Machine-learning estimates

Task: estimate the ML-DFT-r2SCAN result for Rb3Bi8S6 in C2/m.
Answer: predicted band gap 0.00 eV

Task: estimate the ML-r2SCAN+U result for Co2Cu4Ni11O20 (cobalt copper nickel oxide) in P-3m1, No. 164.
Answer: predicted band gap 0.00 eV